Rough figures, taken from calculations and perturbed at random

We ran approximate HSE06 on a single H interstitial and the Si_Sb substitutional defect side by side in zinc-blende GaSb and found that its binding energy (positive if they attract) (between neutral defects) is 1.56 eV.

We ran approximate HSE06 on a single F atom replacing O adjacent to Mg occupying one Zr site in monoclinic ZrO2 and found that its complex binding energy with E_F at mid-gap is 1.04 eV.